Machine-learning estimates, not calculations

Ti2AlC (0001) on a KI (100) substrate; ML-estimated r2SCAN+rVV10 (remark: this method failed a lab check: work of separation); work of separation per unit area: 0.55 J m-2
P63/mmc Re(10-10) on P-3m1 SrMg2Sb2(10-11); ML-estimated r2SCAN+rVV10 (remark: this method failed a lab check: work of separation); work of separation per unit area: 1.67 J m-2
P63/mmc Os(10-11) on Fm-3m ZrN(100); ML-estimated r2SCAN+rVV10; work of separation per unit area: 3.54 J m-2
Mg (0001) on a PtAl (110) substrate; ML-estimated r2SCAN+rVV10; work of separation per unit area: 2.69 J m-2